Predictions of a model fitted to DFT for materials that may not exist (not first-principles results):

crystal & symmetry & case & method & remark & result \\
\hline
YGeO$_{2}$ & P6$_{3}$/mmc & - & ML-r2SCAN & - & mean linear CTE at 300 K 7.8 ×10⁻⁶ K⁻¹ \\
hafnium nitride in contact with 4H-SiC(000$\bar{1}$) & - & - & ML-r2SCAN with HSE06 band edges & this method failed a lab check & n-type barrier height 0.98 eV \\
PaSbO$_{5}$(010) & C2/c & - & ML-r2SCAN & - & valence band maximum below the vacuum level 7.18 eV \\
interface between crystalline NbRe and amorphous zirconia & - & - & ML-r2SCAN & a learned potential made the glass & rigid work of separation 3.41 J/m2 \\
lead selenide (100) [Fm$\bar{3}$m] with a Zr$_{3}$Te(110) [I$\bar{4}$] overlayer, fit 2 & - & - & ML-r2SCAN+rVV10 & this method failed a lab check & interface separation energy 2.47 J/m2 \\
bilayer BiCuTe2S6 & - & - & ML-r2SCAN+rVV10 & this method failed a lab check & separation work 0.371 J/m2 \\
ReNa$_{3}$O$_{5}$ & P2$_{1}$ & - & ML-r2SCAN0 & - & electronic contribution to the dielectric constant 2.66 \\
NaNbO3 & P-1 & - & ML-r2SCAN & without LO-TO splitting & top zone-centre optical mode 866 cm⁻¹ \\
SrMg$_{14}$O$_{15}$ & I4/m & - & ML-r2SCAN & - & formation energy per atom -2.91 eV per atom \\
K4La3AlO8 & Pca21 & temperature: 300 & ML-r2SCAN & - & direction-averaged phonon thermal conductivity of the isotopically pure crystal at 300 K from the Boltzmann transport equation with r2SCAN 1.38 W/m·K \\
MgAg$_{12}$Ca$_{5}$Te$_{12}$ & P$\bar{1}$ & - & ML-HSEsol & - & estimated electronic band gap 1.41 eV \\
In0.3125Ga0.6875As/GaAs0.75P0.25 on GaAs(001) & - & - & ML-HSE06+SOC & this method failed a lab check & conduction band offset (GaAs$_{0.75}$P$_{0.25}$ relative to In$_{0.3125}$Ga$_{0.6875}$As) 0.43 eV \\
Cd$_{2}$K$_{2}$SiGeP$_{5}$ & P4/n & - & ML-GW (G0W0@r2SCAN) & - & estimated electronic band gap 1.64 eV \\
LiTeSbO6 & R3 & - & ML-r2SCAN & without LO-TO splitting & top zone-centre optical mode 797 cm⁻¹ \\
lead telluride (111) [Fm$\bar{3}$m]/titanium dioxide (110) [P4$_{2}$/mnm] & - & - & ML-r2SCAN+rVV10 with HSE06 band edges & - & valence band offset (PbTe relative to TiO$_{2}$) 3.07 eV \\
indium monoselenide (0001) [P$\bar{6}$m2]/yttrium oxyfluoride (0001) [R$\bar{3}$m] & - & - & ML-r2SCAN+rVV10 with HSE06 band edges & - & valence band offset (InSe relative to YOF) 1.74 eV \\